| Crystal | Theory | Interface spacing [Å] |
|---|---|---|
| VSi2(11−21)/Cu(111) interface | ML-r2SCAN+rVV10 | 1.87 |
| SnO(001)/CoAl(110) interface | ML-r2SCAN+rVV10 | 2.29 |
| CoO-ended PtCoO2(01−11)/Ta(110) interface | ML-r2SCAN+rVV10 | 1.50 |
| Re(0001) on Ga2O3(11−20) (corundum structure) | ML-r2SCAN+rVV10 | 1.49 |
| Ti-ended Ti2SC(0001)/Rh(111) interface | ML-r2SCAN+rVV10 | 2.23 |
| Pd2Si(10−11)/Sc(0001) interface | ML-r2SCAN+rVV10 | 1.68 |
| KBr(110)/Pd(111) interface | ML-r2SCAN+rVV10 | 2.63 |
| Ba(110) on Pd2Si(10−11) (Fe2P structure) | ML-r2SCAN+rVV10 | 1.90 |
| N-ended Ta2N(11−21)/Pt(111) interface | ML-r2SCAN+rVV10 | 1.55 |
| YTaO4(010)/Pb(111) interface | ML-r2SCAN+rVV10 | 2.93 |
| Ca(111) on SrO(001) (rock salt structure) | ML-r2SCAN+rVV10 | 2.81 |
| ε-TaN-type TaN(11−20)/CuPd(110) interface | ML-r2SCAN+rVV10 | 1.94 |
| OsO2(101)/Tl(0001) interface | ML-r2SCAN+rVV10 | 1.95 |
| NiAl(110) on Pd2Si(10−11) (Fe2P structure) | ML-r2SCAN+rVV10 | 1.74 |
| Mg(0001) on Si3N4(0001) (β-silicon nitride structure) | ML-r2SCAN+rVV10 | 1.60 |
| Y2SiO5(−111)/AgMg(110) interface | ML-r2SCAN+rVV10 | 1.96 |
| diamond-type C(111)/AgMg(110) interface | ML-r2SCAN+rVV10 | 2.20 |
| BaO(110)/La(111) interface | ML-r2SCAN+rVV10 | 2.34 |
| BaO(110)/Zn(0001) interface | ML-r2SCAN+rVV10 | 2.55 |
| CoAl(110) on VSi-ended V3Si(001) (A15 structure) | ML-r2SCAN+rVV10 | 1.92 |
| BaF2(111)/In(101) interface | ML-r2SCAN+rVV10 | 2.76 |
| KBr(001)/Cd(0001) interface | ML-r2SCAN+rVV10 | 3.56 |
| MgTiO3(10−14)/CoAl(110) interface | ML-r2SCAN+rVV10 | 1.41 |
| AlN(11−20)/Au(001) interface | ML-r2SCAN+rVV10 | 2.12 |